Surrogate-model predictions

ML-estimated HSE06 run on baddeleyite-type HfO2, single Li interstitial and the F_O substitutional defect side by side (remark: shallow levels aren't counted) finished: +2/0 level relative to the VBM = 5.02 eV